Compound  Space group  System  Functional  Formation energy of a close antisite pair [eV]
Ca5Ta4O15  P-3m1  single Ca ↔ Ta site swap, charge: 0  ML-DFT-r2SCAN  2.58
SrCa2Ge4  Immm  Ge and Ca on each other's sites, charge: 0  ML-DFT-r2SCAN  2.92
TiRh  Cmmm  single Rh ↔ Ti site swap, charge: 0  ML-DFT-r2SCAN  1.67
Pd3Zn2Al  Cmmm  single Al ↔ Pd site swap, charge: 0  ML-DFT-r2SCAN  1.24
Ta2RhPt  I4/mmm  Rh and Ta on each other's sites, charge: 0  ML-DFT-r2SCAN  1.04
trirutile MgTa2O6  -  single Mg ↔ Ta site swap, charge: 0  ML-DFT-r2SCAN  0.81
RaSrMn2O6  P63/mmc  single Sr ↔ Ra site swap, charge: 0  ML-r2SCAN+rVV10  0.50
Zr3Au4Ge4  Pm  single Ge ↔ Au site swap, charge: 0  ML-DFT-r2SCAN  0.57
Na2HgSiSe4  I-42m  single Na ↔ Hg site swap, charge: 0  ML-r2SCAN+rVV10  0.60
K3Ca3UNi2O10  P63/mmc  K and U on each other's sites, charge: 0  ML-DFT-r2SCAN  4.56
MgZn3Se4  I-42m  single Mg ↔ Zn site swap, charge: 0  ML-DFT-r2SCAN  -0.04
Na3B4  Immm  single B ↔ Na site swap, charge: 0  ML-DFT-r2SCAN  3.51